# Neural-network predictions for materials that may not exist (not first-principles results)

monolayer α-In2Se3 (tetrahedral In down) on NbC(100) by ML-r2SCAN+rVV10 → rigid work of separation 0.48 J/m^2